| Formula | Symmetry | Method | Remark | Result |
|---|---|---|---|---|
| Ti2Ni3Pd24Au3 | P-6m2, hexagonal | ML-r²SCAN | - | bulk modulus 182 GPa |
| Cd2SeTe(001) with a Pd2As overlayer | - | ML-r²SCAN with HSE06 band edges | this method failed a lab check | electron barrier 0.18 eV |